Machine-learning estimates, not calculations

- diamond cubic Si in Fd-3m, #227, defect pair of the Si self-interstitial and a vanadium interstitial defect: ML-estimated HSE06 (remark: shallow levels aren't counted) (0/-) CTL below the CBM 0.04 eV
- corundum (Al2O3), lanthanum atom occupying an aluminum site paired with lithium replacing an aluminum atom: estimated HSE06 (remark: shallow levels aren't counted) charge transition level (+2/+1) below the conduction band minimum 7.82 eV